Learned estimates of DFT results for materials that may not exist (not simulated directly)

ML-DFT-r2SCAN run on Ta2Ir2Au (P4/mbm, No. 127) finished: predicted bandgap energy = 0.00 eV
ML-DFT-r2SCAN run on Sr8Ca2Sc5Ag6Ir (P4/mmm, No. 123) finished: predicted bandgap energy = 0.00 eV